compound & method & remark & n-type SBH [eV] \\
\hline
Ta$_2$Se/WS$_2$ monolayer contact & ML-r²SCAN+rVV10 with HSE06 band edges & this method failed a lab check & 0.2 \\
Ru (0001)/PdSe$_2$ monolayer contact & ML-r²SCAN+rVV10 with HSE06 band edges & this method failed a lab check & 1.1 \\
PdBi$_2$/ZrS$_3$ monolayer contact & ML-r²SCAN+rVV10 with HSE06 band edges & this method failed a lab check & 0.1 \\
AuIn$_2$ (111)/Sb$_2$Te$_3$ monolayer contact & ML-r²SCAN+rVV10 with HSE06 band edges & this method failed a lab check & -0.2 \\
Mg (0001)/α-In$_2$Se$_3$ monolayer (tetrahedral In down) contact & ML-r²SCAN+rVV10 with HSE06 band edges & this method failed a lab check & 0.1 \\
Cu$_3$Au (111)/ZrNCl monolayer contact & ML-r²SCAN+rVV10 with HSE06 band edges & this method failed a lab check & 0.2 \\
Cu (111)/BiOBr monolayer contact & ML-r²SCAN+rVV10 with HSE06 band edges & this method failed a lab check & -0.4 \\
NbS$_2$/WS$_2$ monolayer contact & ML-r²SCAN+rVV10 with HSE06 band edges & this method failed a lab check & 2.0 \\
Rh (100)/Bi$_2$Se$_3$ monolayer contact & ML-r²SCAN+rVV10 with HSE06 band edges & this method failed a lab check & -0.5 \\
Cr (110)/SnSe monolayer contact & ML-r²SCAN+rVV10 with HSE06 band edges & this method failed a lab check & 0.8 \\
monolayer MoTe2 on HfTe2 & ML-r²SCAN+rVV10 with HSE06 band edges & this method failed a lab check & 1.1 \\
monolayer MoS2 on NbS2 & ML-r²SCAN+rVV10 with HSE06 band edges & this method failed a lab check & 1.7 \\
NbSe$_2$/SnS$_2$ monolayer contact & ML-r²SCAN+rVV10 with HSE06 band edges & this method failed a lab check & 0.8 \\
Cu (110)/TiS$_3$ monolayer contact & ML-r²SCAN+rVV10 with HSE06 band edges & this method failed a lab check & 0.2 \\
Cd (10$\bar{1}$0)/GaTe monolayer contact & ML-r²SCAN+rVV10 with HSE06 band edges & this method failed a lab check & 0.5 \\
monolayer PtS2 on Re(10-10) & ML-r²SCAN+rVV10 with HSE06 band edges & this method failed a lab check & 1.8 \\
monolayer SnS2 on ZrSiSe & ML-r²SCAN+rVV10 with HSE06 band edges & this method failed a lab check & 0.3 \\
VTe$_2$/BiOI monolayer contact & ML-r²SCAN+rVV10 with HSE06 band edges & this method failed a lab check & 0.0 \\
Ga (010)/MoTe$_2$ monolayer contact & ML-r²SCAN+rVV10 with HSE06 band edges & this method failed a lab check & 0.6 \\
monolayer GaS on AuAl2(111) & ML-r²SCAN+rVV10 with HSE06 band edges & this method failed a lab check & 0.6 \\
NbN (100)/InSe monolayer contact & ML-r²SCAN+rVV10 with HSE06 band edges & this method failed a lab check & 0.3 \\
TiSe$_2$/phosphorene monolayer contact & ML-r²SCAN+rVV10 with HSE06 band edges & this method failed a lab check & 1.3 \\
Ir (110)/BiOBr monolayer contact & ML-r²SCAN+rVV10 with HSE06 band edges & this method failed a lab check & -0.4 \\
In (001)/ZrNCl monolayer contact & ML-r²SCAN+rVV10 with HSE06 band edges & this method failed a lab check & 0.2 \\